Estimated by a model fitted to DFT

Within estimated r2SCAN+rVV10, BeTe(111)B on top of BiSe2(10-1) is found to have a work of separation of 0.73 J/m².
TaMoN(001) on top of SrPd5(10-10) was studied in estimated r2SCAN+rVV10, where its work of separation equals 2.42 J/m².
Within estimated r2SCAN+rVV10, P-3m1 Ta2C(0001) on Cmcm ScGe(010) is found to have a work of separation of 3.34 J/m².
Within estimated r2SCAN+rVV10, Re(0001) deposited on Mo2N(100) (remark: this method has passed no lab check, and failed one on pairs that react) is found to have a work of separation of 4.09 J/m².
P42/mnm GeO2(101) on P-3c1 Mg4Nb2O9(0001) was studied in estimated r2SCAN+rVV10, where its work of separation equals 1.04 J/m².
Within estimated r2SCAN+rVV10, HoRh(110) on top of Ni3C(10-14) is found to have a work of separation of 3.84 J/m².
PrPt2(100) on top of GaAs(100) was studied in estimated r2SCAN+rVV10 (remark: this method failed a lab check: work of separation), where its work of separation equals 2.75 J/m².
Within estimated r2SCAN+rVV10, tetragonal ZrO2(101) on top of Ar(100) is found to have a work of separation of 0.17 J/m².
Within estimated r2SCAN+rVV10, Mo2B(001) on top of Ta2GaC(0001) is found to have a work of separation of 5.45 J/m².
Within estimated r2SCAN+rVV10, SrNb4O6(001) on top of BeO(10-10) (remark: this method failed a lab check: work of separation) is found to have a work of separation of 2 J/m².
Ti2InN(0001) on top of wurtzite CuI(10-10) was studied in estimated r2SCAN+rVV10 (remark: this method failed a lab check: work of separation), where its work of separation equals 2.15 J/m².
Within estimated r2SCAN+rVV10, TaAs2(20-1) on top of V(100) is found to have a work of separation of 3.68 J/m².
Within estimated r2SCAN+rVV10, ScCl3(0001) on top of TiO2(101) (P4_2/mnm) is found to have a work of separation of 0.24 J/m².
Within estimated r2SCAN+rVV10, Mg2Si(111) on top of SrIn2P2(0001) is found to have a work of separation of 1.08 J/m².
Within estimated r2SCAN+rVV10, Fm-3m Co2MnAl(100) on I-42d AgInTe2(001) (remark: this method failed a lab check: work of separation) is found to have a work of separation of 2.1 J/m².
RuAl(110) on MgB-ended MgB2(10−14) (aluminium diboride structure) was studied in estimated r2SCAN+rVV10 (remark: this method has passed no lab check, and failed one on pairs that react), where its work of separation equals 3.13 J/m².
CaCN2(01-12) on top of CaTe(100) was studied in estimated r2SCAN+rVV10, where its work of separation equals 0.41 J/m².
Within estimated r2SCAN+rVV10, P4/mmm TiAl(110) on F-43m ScAuSn(100) (remark: this method failed a lab check: work of separation) is found to have a work of separation of 2.45 J/m².
Within estimated r2SCAN+rVV10, Pt(100) on top of PtCoO2(01-12) is found to have a work of separation of 2.58 J/m².
Within estimated r2SCAN+rVV10, Co2Si(100) on top of KNdS2(0001) (remark: this method failed a lab check: work of separation) is found to have a work of separation of 0.61 J/m².
Within estimated r2SCAN+rVV10, Ir(001) on LaInO3(001) (orthorhombic perovskite structure) (remark: this method failed a lab check: a work of adhesion's change between two substrates) is found to have a work of separation of 2.21 J/m².
Within estimated r2SCAN+rVV10, Ti(0001) deposited on baddeleyite-type HfO2(111) (remark: this method failed a lab check: a work of adhesion's change between two substrates) is found to have a work of separation of 2.78 J/m².
Within estimated r2SCAN+rVV10, P42/mnm MoO2(101) on Pbam PbZrO3(011) (remark: this method failed a lab check: work of separation) is found to have a work of separation of 1.33 J/m².
LaS(100) on top of RbCl(100) was studied in estimated r2SCAN+rVV10 (remark: this method failed a lab check: work of separation), where its work of separation equals 0.3 J/m².